Surrogate-model predictions

ML-predicted r²SCAN+rVV10 run on Dy(10-11) (P6_3/mmc) on ThSiO4(100) (I4_1/amd) (remark: this method failed a lab check: work of separation) finished: work of separation = 1.86 J/m²